compound; method; remark; Young's modulus [GPa]
amorphous Ti47Zr31Si13Ga9 oxide; ML-r2SCAN+rVV10; a learned potential made the glass; 117